ML-DFT-r2SCAN gives largely disordered AuHf on amorphous ZrO2 (remark: a learned potential made the glass) an unrelaxed work of adhesion of 4.09 J/m^2.
ML-DFT-r2SCAN predicts that crystalline Mo$_3$Be in contact with ZrO$_2$, interfacial oxygen 4.5 nm⁻² (remark: a learned potential made the glass) has an unrelaxed work of adhesion of 2.75 J/m^2.
ML-DFT-r2SCAN gives Zr$_3$Rh in contact with HfO$_2$ (remark: a learned potential made the glass) an unrelaxed work of adhesion of 3.51 J/m^2.
ML-DFT-r2SCAN gives crystalline Ti$_3$Mo in contact with HfSiO$_4$ (remark: a learned potential made the glass) an unrelaxed work of adhesion of 3.26 J/m^2.